Task: estimate the ML-r2SCAN+rVV10 result for Mg1 S3 Sr2 (Pnma) (remark: without LO-TO splitting).
Answer: highest Γ-point phonon frequency 384 cm⁻¹

Q: What does ML-DFT-r2SCAN give for Ga2 Ge1 Mo1 O8 (I4̄) (remark: without LO-TO splitting)?
A: The highest Γ-point phonon frequency is 908 cm⁻¹.

Task: estimate the ML-r2SCAN+rVV10 result for Bi2 Se1 Te2 (P2₁/m) (remark: without LO-TO splitting).
Answer: highest Γ-point phonon frequency 161 cm⁻¹

Task: estimate the ML-DFT-r2SCAN result for Fr1 O6 S2 Y1 (Pa3̄) (remark: without LO-TO splitting).
Answer: highest Γ-point phonon frequency 1069 cm⁻¹

Task: estimate the ML-DFT-r2SCAN result for Au1 Ca1 Sn2 (Cmcm) (remark: without LO-TO splitting).
Answer: highest Γ-point phonon frequency 187 cm⁻¹

Q: What does ML-DFT-r2SCAN give for HgZn4O5 (C2/m) (remark: without LO-TO splitting)?
A: The highest Γ-point phonon frequency is 507 cm⁻¹.

Q: What does ML-DFT-r2SCAN give for CeB2 (P6/mmm) (remark: without LO-TO splitting)?
A: The highest Γ-point phonon frequency is 674 cm⁻¹.

Task: estimate the ML-r2SCAN+rVV10 result for S22 Tm15 (C2/m) (remark: without LO-TO splitting).
Answer: highest Γ-point phonon frequency 366 cm⁻¹

Q: What does ML-r2SCAN+U give for V2MoF8 (C2/m) (remark: without LO-TO splitting)?
A: The highest Γ-point phonon frequency is 566 cm⁻¹.

Q: What does ML-DFT-r2SCAN give for Ag2 Li1 O4 V1 (Pna2₁) (remark: without LO-TO splitting)?
A: The highest Γ-point phonon frequency is 861 cm⁻¹.

Task: estimate the ML-r2SCAN0 result for O12 Ti3 Y4 (P1̄) (remark: without LO-TO splitting).
Answer: highest Γ-point phonon frequency 800 cm⁻¹

Q: What does ML-r2SCAN+rVV10 give for K1 Nb1 Te2 (Cm) (remark: without LO-TO splitting)?
A: The highest Γ-point phonon frequency is 235 cm⁻¹.

Q: What does ML-r2SCAN+rVV10 give for Tc₃H₉C₇O₇F₆ (P1̄) (remark: without LO-TO splitting)?
A: The highest Γ-point phonon frequency is 3127 cm⁻¹.

Task: estimate the ML-r2SCAN+rVV10 result for Na6Ga6Bi2P3Pt3 (R-3m) (remark: without LO-TO splitting).
Answer: highest Γ-point phonon frequency 346 cm⁻¹

Task: estimate the ML-r2SCAN+rVV10 result for Pd2 S3 (Pmmn) (remark: without LO-TO splitting).
Answer: highest Γ-point phonon frequency 460 cm⁻¹

Task: estimate the ML-r2SCAN+rVV10 result for CsCd2I5 (P21/m) (remark: without LO-TO splitting).
Answer: highest Γ-point phonon frequency 182 cm⁻¹

Task: estimate the ML-r2SCANh result for O12 Sr2 Ta2 Ti1 W1 (P3) (remark: without LO-TO splitting).
Answer: highest Γ-point phonon frequency 855 cm⁻¹

Q: What does ML-DFT-r2SCAN give for Ag2 Cu1 (I4/mmm) (remark: without LO-TO splitting)?
A: The highest Γ-point phonon frequency is 190 cm⁻¹.

Q: What does ML-r2SCAN+rVV10 give for Ag1 Al1 Cd1 Te3 (P4̄) (remark: without LO-TO splitting)?
A: The highest Γ-point phonon frequency is 323 cm⁻¹.

Q: What does ML-r2SCAN+rVV10 give for Sb1 Se4 U1 (C2/m) (remark: without LO-TO splitting)?
A: The highest Γ-point phonon frequency is 223 cm⁻¹.

Task: estimate the ML-DFT-r2SCAN result for Ba1 Cd2 Li6 O6 (P2/c) (remark: without LO-TO splitting).
Answer: highest Γ-point phonon frequency 613 cm⁻¹

Q: What does ML-r2SCAN+rVV10 give for In₂(Ta₂H₆)F₈·2H₂O (P1̄) (remark: without LO-TO splitting)?
A: The highest Γ-point phonon frequency is 3665 cm⁻¹.

Q: What does ML-r2SCANh give for Ba3 O9 Sb2 Zn1 (R3̄) (remark: without LO-TO splitting)?
A: The highest Γ-point phonon frequency is 742 cm⁻¹.

Q: What does ML-r2SCAN+rVV10 give for Hg1 Mg1 S4 Zn2 (I4̄2m) (remark: without LO-TO splitting)?
A: The highest Γ-point phonon frequency is 367 cm⁻¹.

Task: estimate the ML-DFT-r2SCAN result for TeSO4 (Ima2) (remark: without LO-TO splitting).
Answer: highest Γ-point phonon frequency 1031 cm⁻¹

Q: What does ML-DFT-r2SCAN give for Al5 Ir1 Y1 (P4/mmm) (remark: without LO-TO splitting)?
A: The highest Γ-point phonon frequency is 374 cm⁻¹.

Q: What does ML-DFT-HSE06 give for Ge1 O6 Pt1 Zr1 (Pna2₁) (remark: without LO-TO splitting)?
A: The highest Γ-point phonon frequency is 811 cm⁻¹.

Q: What does ML-DFT-r2SCAN give for La1 Si6 (Cmcm) (remark: without LO-TO splitting)?
A: The highest Γ-point phonon frequency is 439 cm⁻¹.

Task: estimate the ML-r2SCAN+rVV10 result for Ge1 O4 Sr2 (Fddd) (remark: without LO-TO splitting).
Answer: highest Γ-point phonon frequency 758 cm⁻¹

Q: What does ML-r2SCAN+rVV10 give for Cs2CaO2 (C2/m) (remark: without LO-TO splitting)?
A: The highest Γ-point phonon frequency is 497 cm⁻¹.

Task: estimate the ML-DFT-r2SCAN result for C7 Y4 (P2₁/c) (remark: without LO-TO splitting).
Answer: highest Γ-point phonon frequency 1669 cm⁻¹

Q: What does ML-r2SCAN+U give for Ti3In2As10O30 (I-42d) (remark: without LO-TO splitting)?
A: The highest Γ-point phonon frequency is 985 cm⁻¹.